# ML estimates for materials that may not exist

Within ML-DFT-r2SCAN, Cs2ReH9 (P-62m) is found to have a F_vib(50 K) of 161.9 meV atom⁻¹.
Within ML-r2SCAN+U, trigonal Sr₂AcCoMnO₇ (P3̄1m, trigonal) is found to have a F_vib(50 K) of 56.7 meV atom⁻¹.
Within ML-r2SCAN+rVV10, tetragonal Sr₄SbAsTe (I4mm, tetragonal) is found to have a F_vib(50 K) of 17.4 meV atom⁻¹.
Within ML-DFT-r2SCAN, tetragonal MgGa₂S₄ (I4̄, tetragonal) is found to have a F_vib(50 K) of 43.6 meV atom⁻¹.
monoclinic Y₅ScTi₅ (C2/m, monoclinic) was studied in ML-r2SCAN+rVV10, where its F_vib(50 K) equals 26.1 meV atom⁻¹.
monoclinic HfTi₂O₆ (C2/m, monoclinic) was studied in ML-r2SCAN+U, where its F_vib(50 K) equals 71.5 meV atom⁻¹.
Within ML-DFT-r2SCAN, cubic Co₂PtGe (Fm3̄m, cubic) is found to have a F_vib(50 K) of 29.5 meV atom⁻¹.
Within ML-DFT-r2SCAN, ThCr2Si2-type YIr₂Si₂ is found to have a F_vib(50 K) of 42.4 meV atom⁻¹.